Surrogate-model predictions

ML-predicted r²SCAN+rVV10 run on CuSe2(101) [Pnnm] on GaP(100) [F-43m] (remark: this method failed a lab check: work of separation) finished: work of separation = 0.8 J/m²
ML-predicted r²SCAN+rVV10 run on P21/c La2SiO5(100) on R-3m RbSmO2(10-14) finished: work of separation = 1.2 J/m²
ML-predicted r²SCAN+rVV10 run on Pm-3m SrTiO3(100) on I-42d MgGeP2(001) finished: work of separation = 1.3 J/m²
ML-predicted r²SCAN+rVV10 run on Ni3S2(10-11) [R32] on NbGa3(001) [I4/mmm] finished: work of separation = 1.8 J/m²
ML-predicted r²SCAN+rVV10 run on CeO2(110) [Fm-3m] on BaTiO3(010) [Amm2] finished: work of separation = 1.4 J/m²
ML-predicted r²SCAN+rVV10 run on Re(0001) [P63/mmc] on Nb3Ge(100) [Pm-3n] finished: work of separation = 4.5 J/m²
ML-predicted r²SCAN+rVV10 run on Pt2Si(112) [I4/mmm] on SnS(100) [Pnma] (remark: this method failed a lab check: work of separation) finished: work of separation = 1.1 J/m²
ML-predicted r²SCAN+rVV10 run on Na(100) [Im-3m] on Zn2SnO4(100) [Imma] [spinel (110)] (remark: this method failed a lab check: work of separation) finished: work of separation = 2 J/m²
ML-predicted r²SCAN+rVV10 run on PtSe2(0001) [P-3m1] on NdGa2(0001) [P6/mmm] finished: work of separation = 2 J/m²
ML-predicted r²SCAN+rVV10 run on V(100) [Im-3m] on CsAu(110) [Pm-3m] (remark: this method failed a lab check: work of separation) finished: work of separation = 1.5 J/m²
ML-predicted r²SCAN+rVV10 run on NiSi2(111) [Fm-3m] on Mo(100) [Im-3m] finished: work of separation = 4.6 J/m²
ML-predicted r²SCAN+rVV10 run on TiN(100) [Fm-3m] on Na3AgO2(110) [Ibam] (remark: this method failed a lab check: work of separation) finished: work of separation = 1.3 J/m²
ML-predicted r²SCAN+rVV10 run on TaAs(101) [I41md] on Hf2Ge(101) [I4/mcm] finished: work of separation = 2.9 J/m²
ML-predicted r²SCAN+rVV10 run on Sc2Si2O7(110)/Mg(0001) interface (remark: this method failed a lab check: a work of adhesion's change between two substrates) finished: work of separation = 0.6 J/m²
ML-predicted r²SCAN+rVV10 run on Hf2Si(001) [I4/mcm] on HfRu(100) [Pm-3m] finished: work of separation = 5.9 J/m²
ML-predicted r²SCAN+rVV10 run on NiB(010) [Cmcm] on Hf2Si(001) [I4/mcm] finished: work of separation = 4.6 J/m²
ML-predicted r²SCAN+rVV10 run on BeTe(100) [F-43m] on GeTe(100) [Fm-3m] finished: work of separation = 0.4 J/m²
ML-predicted r²SCAN+rVV10 run on Ba2NF(10-14) [R-3m] on Bi2OS2(001) [P4/nmm] finished: work of separation = 0.7 J/m²
ML-predicted r²SCAN+rVV10 run on W(100) [Pm-3n] on CaTe(100) [Fm-3m] (remark: this method failed a lab check: work of separation) finished: work of separation = 1.4 J/m²
ML-predicted r²SCAN+rVV10 run on CuAlSe2(101) [I-42d] on HfO2(101) [P42/nmc] finished: work of separation = 0.9 J/m²
ML-predicted r²SCAN+rVV10 run on polar orthorhombic hafnia-structured HfO2(110)/CuPd(110) interface (remark: this method failed a lab check: a work of adhesion's change between two substrates) finished: work of separation = 1.6 J/m²
ML-predicted r²SCAN+rVV10 run on Mo3Ga(100) [Pm-3n] on Mo3Ge(100) [Pm-3n] finished: work of separation = 5.3 J/m²
ML-predicted r²SCAN+rVV10 run on Fddd TiGe2(010) on Fm-3m Ag(111) finished: work of separation = 2 J/m²
ML-predicted r²SCAN+rVV10 run on Zr5Te4(110) [I4/m] on CaAg(001) [Cmcm] finished: work of separation = 1.1 J/m²